Estimates for ideal, clean interfaces

When K (110)/CeO$_{2}$ (111) is calculated with ML-estimated r2SCAN+rVV10 (remark: this method failed a lab check: a work of adhesion's change between two substrates), the work of separation is 1.03 J/m².